# Machine-learning estimates for possibly hypothetical materials

We ran ML-HSE06+SOC on the interface of GaSb0.875P0.125 with AlSb0.625As0.375 (substrate: InP(001)) (remark: this method failed a lab check) and found that its hole barrier from the first layer into the second is 0.64 eV. When Si0.8125Ge0.1875/Si0.28125Ge0.71875 on Si0.5Ge0.5(001) is calculated with ML-HSE06+SOC (remark: this method failed a lab check), the hole barrier from the first layer into the second is -0.40 eV. We ran ML-HSE06+SOC on the interface of Ga0.875Al0.125As with In0.25Al0.6875Ga0.0625As (substrate: InP(001)) (remark: this method failed a lab check) and found that its hole barrier from the first layer into the second is 0.40 eV. We ran ML-HSE06+SOC on the interface of Al0.75Ga0.25As0.25Sb0.75 with AlSb0.5As0.5 (substrate: InP(001)) (remark: this method failed a lab check) and found that its hole barrier from the first layer into the second is 0.42 eV. We ran ML-HSE06+SOC on the interface of Cd0.625Zn0.375S with GaP0.25As0.75 (substrate: In0.5Ga0.5P(001)) (remark: this method failed a lab check) and found that its hole barrier from the first layer into the second is -1.37 eV. We ran ML-HSE06+SOC on the interface of In0.1875Ga0.8125As0.5625Sb0.4375 with In0.125Al0.75Ga0.125As (substrate: InAs0.625P0.375(001)) (remark: this method failed a lab check) and found that its hole barrier from the first layer into the second is 0.56 eV. We ran ML-HSE06+SOC on the interface of CdS0.3125Se0.5625Te0.125 with Mg0.125Cd0.875Se (substrate: In0.625Al0.375As(001)) (remark: this method failed a lab check) and found that its hole barrier from the first layer into the second is 0.20 eV. When In0.0625Al0.25Ga0.6875N/Al0.3125Ga0.6875N on In0.125Ga0.875N(10−10) is calculated with ML-HSE06+SOC (remark: this method failed a lab check), the hole barrier from the first layer into the second is 0.05 eV. When In0.1875Ga0.8125As/Hg0.25Zn0.625Cd0.125S0.5Te0.5 on GaAs(001) is calculated with ML-HSE06+SOC (remark: this method failed a lab check), the hole barrier from the first layer into the second is 0.18 eV. We ran ML-HSE06+SOC on the interface of In0.25Ga0.75As0.6875Sb0.3125 with GaP0.375As0.625 (substrate: AlAs0.625Sb0.375(001)) (remark: this method failed a lab check) and found that its hole barrier from the first layer into the second is 0.26 eV. We ran ML-HSE06+SOC on the interface of Ga0.1875Al0.8125As with AlSb0.4375As0.5625 (substrate: InAs(001)) (remark: this method failed a lab check) and found that its hole barrier from the first layer into the second is -0.10 eV. When the interface of In0.1875Al0.125Ga0.6875As with Al0.75Ga0.25P0.6875Sb0.3125 (substrate: GaAs(001)) is calculated with ML-HSE06+SOC (remark: this method failed a lab check), the hole barrier from the first layer into the second is 0.11 eV. When the interface of Al0.625Ga0.375As0.375Sb0.625 with Hg0.0625Zn0.25Cd0.6875S0.0625Se0.9375 (substrate: InP(001)) is calculated with ML-HSE06+SOC (remark: this method failed a lab check), the hole barrier from the first layer into the second is 1.10 eV. We ran ML-HSE06+SOC on the interface of Ga0.375Al0.625As with In0.125Al0.125Ga0.75As0.8125Sb0.1875 (substrate: GaAs(001)) (remark: this method failed a lab check) and found that its hole barrier from the first layer into the second is -0.65 eV. We ran ML-HSE06+SOC on the interface of Ga0.1875Al0.8125P with Al0.9375Ga0.0625As0.3125P0.6875 (substrate: AlP(110)) (remark: this method failed a lab check) and found that its hole barrier from the first layer into the second is -0.21 eV. We ran ML-HSE06+SOC on the interface of Si0.8125Ge0.125Sn0.0625 with Ge0.625Si0.375 (substrate: Si0.25Ge0.75(001)) (remark: this method failed a lab check) and found that its hole barrier from the first layer into the second is -0.19 eV. We ran ML-HSE06+SOC on the interface of MgTe0.1875S0.8125 with In0.125Al0.5625Ga0.3125As0.125Sb0.875 (substrate: GaP0.9375Sb0.0625(110)) (remark: this method failed a lab check) and found that its hole barrier from the first layer into the second is -2.31 eV. We ran ML-HSE06+SOC on the interface of Mg0.8125Zn0.1875Se with GaAs (substrate: GaAs(110)) (remark: this method failed a lab check) and found that its hole barrier from the first layer into the second is -1.61 eV. We ran ML-HSE06+SOC on In0.375Ga0.625N/In0.3125Al0.6875N on GaN(0001) (remark: this method failed a lab check) and found that its hole barrier from the first layer into the second is 0.40 eV. When the interface of Ge0.96875Si0.03125 with Ga0.375In0.625As (substrate: In0.25Al0.75As(001)) is calculated with ML-HSE06+SOC (remark: this method failed a lab check), the hole barrier from the first layer into the second is 0.46 eV. We ran ML-HSE06+SOC on Al0.4375Ga0.5625As/AlAs on AlP0.75Sb0.25(001) (remark: this method failed a lab check) and found that its hole barrier from the first layer into the second is 0.35 eV. We ran ML-HSE06+SOC on the interface of GaP0.5As0.5 with AlSb0.0625P0.9375 (substrate: GaP0.9375Sb0.0625(001)) (remark: this method failed a lab check) and found that its hole barrier from the first layer into the second is 0.58 eV. When the interface of In0.0625Al0.6875Ga0.25Sb with In0.5Al0.375Ga0.125As0.75Sb0.25 (substrate: InP(110)) is calculated with ML-HSE06+SOC (remark: this method failed a lab check), the hole barrier from the first layer into the second is 0.50 eV. When the interface of Sn0.125Ge0.875 with Ge0.46875Si0.53125 (substrate: Si0.9375Ge0.0625(001)) is calculated with ML-HSE06+SOC (remark: this method failed a lab check), the hole barrier from the first layer into the second is 0.84 eV. When the interface of Mg0.6875Hg0.3125Se with In0.5Al0.25Ga0.25Sb (substrate: GaSb(001)) is calculated with ML-HSE06+SOC (remark: this method failed a lab check), the hole barrier from the first layer into the second is -1.66 eV. When the interface of Ga0.875In0.125Sb with Ga0.125In0.875As (substrate: InAs0.5625Sb0.4375(001)) is calculated with ML-HSE06+SOC (remark: this method failed a lab check), the hole barrier from the first layer into the second is 0.41 eV. We ran ML-HSE06+SOC on the interface of Al0.6875Ga0.3125P0.25Sb0.75 with In0.625Ga0.375As0.5P0.5 (substrate: In0.25Al0.75As(001)) (remark: this method failed a lab check) and found that its hole barrier from the first layer into the second is 0.60 eV. We ran ML-HSE06+SOC on the interface of In0.1875Ga0.8125As0.875P0.125 with Ga0.5625Al0.4375As (substrate: GaAs(001)) (remark: this method failed a lab check) and found that its hole barrier from the first layer into the second is 0.26 eV. We ran ML-HSE06+SOC on the interface of Al0.9375In0.0625P with Hg0.6875Zn0.3125S0.75Se0.25 (substrate: ZnS0.4375Se0.5625(001)) (remark: this method failed a lab check) and found that its hole barrier from the first layer into the second is -0.30 eV. We ran ML-HSE06+SOC on the interface of Ga0.9375In0.0625Sb with In0.8125Al0.1875As0.75P0.25 (substrate: AlSb(001)) (remark: this method failed a lab check) and found that its hole barrier from the first layer into the second is 0.61 eV. We ran ML-HSE06+SOC on the interface of Ga0.25Al0.75P with Mg0.4375Zn0.5625S (substrate: GaAs0.875P0.125(001)) (remark: this method failed a lab check) and found that its hole barrier from the first layer into the second is 1.21 eV. We ran ML-HSE06+SOC on Si0.875Ge0.125/Si on Si0.9375Ge0.0625(110) (remark: this method failed a lab check) and found that its hole barrier from the first layer into the second is 0.11 eV.